Estimated by a model fitted to DFT

According to estimated HSE06, a Si_Zr substitution beside F on the O site in Hf0.5Zr0.5O2 in hafnia's polar orthorhombic form, with Hf and Zr in alternate (001) planes has a binding energy (Fermi level at mid-gap) of 0.52 eV.

According to surrogate HSE06, a Cd atom occupying a Si site paired with a Sc atom occupying a Si site in alpha-quartz SiO2 (P3221) (remark: shallow levels aren't counted) has a +2/+1 charge-state transition energy above the VBM of 0.07 eV.

At the surrogate HSE06 level, the B_Zn-C_O complex in wurtzite ZnO (P63mc) shows a binding energy in the neutral charge state of 1.8 eV.

At the ML-estimated HSE06 level, substitutional Sc on the Si site adjacent to the P_Si substitutional defect in beta-Si3N4 shows a fixed-charge binding energy (q = -2) of -0.02 eV.

At the surrogate r2SCAN level, mobile interstitial Ta, q = +1 in θ-Al2O3 shows a hopping barrier for long-range diffusion of 1.05 eV.

At the ML-predicted HSE06 level, the O_Te-O_Te pair in zinc-blende CdTe shows a binding energy associated with O_Te(0) + O_Te(0) → O_Te–O_Te(0) of 0.16 eV.

At the ML-predicted HSE06 level, the nearest-neighbour configuration of one Ba atom in place of a host Be atom and S at a site normally held by O in wurtzite BeO shows a binding energy of the complex formed via Ba_Be(+1) + S_O(+1) → Ba_Be–S_O(+2) of 2.01 eV.

According to surrogate HSE06, the Fe_B-Fe_i complex in bulk hexagonal BN has a binding energy of the +2 complex of 1.06 eV.

According to estimated HSE06, a single O interstitial directly beside one H atom in an interstitial position in 3C-GaP has an equilibrium binding energy at the conduction band's bottom of 0.33 eV.

At the ML-predicted HSE06 level, one Ga atom in an interstitial position and a single Zr atom replacing Ga side by side in wurtzite GaN (remark: shallow levels aren't counted) shows a location of ε(+2/+1) above the valence band edge of 2.79 eV.

At the ML-HSE06 level, Cd at a site normally held by In directly beside a single Ti atom replacing Zn in InGaZnO4 (P2/m) (an ordered alloy) shows a binding energy (positive if they attract) (Cd_In(-1) + Ti_Zn(+2) → Cd_In–Ti_Zn(+1)) of 0.71 eV.

At the ML-estimated HSE06 level, Mg on Mo's site next to W on Mo's site in 2H-MoS2 shows an association energy for Mg_Mo(-1) + W_Mo(0) → Mg_Mo–W_Mo(-1) of 0.03 eV.